Estimated by a model fitted to DFT

pyrite-type PdAs₂(110)/orthorhombic FeSe₂(010) stack by ML-predicted r²SCAN+rVV10 (remark: this method failed a lab check: work of separation) → work per unit area to separate the interface into two free surfaces 1.33 J/m^2
Pm-3m CoAl(110) on P4/mbm YB4(100) by ML-predicted r²SCAN+rVV10 → work per unit area to separate the interface into two free surfaces 2.59 J/m^2
Fm-3m Cu(100) on Pnma SrNbO3(101) by ML-predicted r²SCAN+rVV10 → work per unit area to separate the interface into two free surfaces 1.73 J/m^2
I4/mmm In(110) on I4/mcm Ta2Ni(110) by ML-predicted r²SCAN+rVV10 → work per unit area to separate the interface into two free surfaces 3.07 J/m^2
cubic Ge(100)/orthorhombic FeP₂(101) stack by ML-predicted r²SCAN+rVV10 → work per unit area to separate the interface into two free surfaces 2.17 J/m^2
tetragonal Mo₂B(001)/cubic ZrMo₂(100) stack by ML-predicted r²SCAN+rVV10 → work per unit area to separate the interface into two free surfaces 5.34 J/m^2
trigonal HfTe₂(0001)/cubic LaSb(100) stack by ML-predicted r²SCAN+rVV10 → work per unit area to separate the interface into two free surfaces 0.5 J/m^2
P6222 NbGe2(10-10) on Pm-3m NbRh3(110) by ML-predicted r²SCAN+rVV10 → work per unit area to separate the interface into two free surfaces 4.67 J/m^2
V(110) on olivine-type BeAl₂O₄(100) by ML-predicted r²SCAN+rVV10 (remark: this method failed a lab check: a work of adhesion's change between two substrates) → reversible work per unit area to separate the interface into two free surfaces 2.1 J/m^2
orthorhombic SrSnO₃(010)/tetragonal Zn₃P₂(001) stack by ML-predicted r²SCAN+rVV10 → work per unit area to separate the interface into two free surfaces 1.19 J/m^2
tetragonal WB(001)/tetragonal MnPd(101) stack by ML-predicted r²SCAN+rVV10 → work per unit area to separate the interface into two free surfaces 3.45 J/m^2
Ni(111) on BN(0001) (layered boron nitride structure) by ML-predicted r²SCAN+rVV10 (remark: this method failed its lab check) → reversible work per unit area to separate the interface into two free surfaces 0.39 J/m^2